Estimates, from a fitted model

For each compound: ML-estimated band-gap energy [electron volts]; ML-estimated indentation hardness [GPa]
ScS3BO9 | 5.55, 4.06
Mn2SO | 2.76, 2.86
PrSiLaO5 | 6.06, 7.1
GaTeS | 1.50, 1.79
Rb4SnAs4Se12 | 1.55, 0.72
scandium lithium selenide ScLiSe2 | 2.17, 2.30
Na4ZnI6 (R-3c) | 4.47, 0.51
Cu0.588Li0.147Ga0.71Ge0.285S2 | 2.44, 4.25
Ta3TeH18N3O14 | 3.62, 1.48
rubidium aluminum tungstate (RbAlW2O8) | 4.76, 6.0
cadmium mercury selenide Cd0.37Hg0.63Se | 0.61, 0.57
barium tungsten sulfide Ba3WS6 (P21/c, no. 14) | 1.98, 2.27
CdH14C10N3.99Co0.01 | 3.49, 1.61
CsCe0.9Y0.1CdSe3 | 2.31, 1.44
zinc cadmium selenide Zn0.98Cd0.02Se (F-43m, no. 216) | 2.63, 1.30
Sr2Ta0.95Nb0.05FeO6 | 2.35, 8.6
Si0.1Ge0.9Se2 | 2.25, 2.15
Zn1.6Cd1.4P2 | 1.00, 2.66
manganese tin gallium oxide MnSn4Ga4O12 | 2.68, 4.79
MgHg2Se3 | 1.09, 0.81
In2Se2.96S0.04 | 1.73, 1.86
ZnSb4Ge4As2O16 | 3.59, 4.27
cesium strontium selenide Cs2Sr3Se4 | 3.38, 0.97
Mn2PCl | 1.98, 2.89
BaBrClO2 | 4.16, 0.88
Ba2Gd0.95Pr0.05SbO6 | 4.35, 6.6
LaCa2SbO6 | 4.11, 6.9
GaSe0.4S0.6 | 2.35, 1.98
lithium sodium niobium oxide Li0.75Na0.25NbO3 | 3.63, 6.5
ZnSb0.8In0.2 (Pbca) | 0.46, 2.28
DyI3O9 | 4.15, 3.02
Cd1.8Ba0.2GaAgS4 | 2.30, 2.07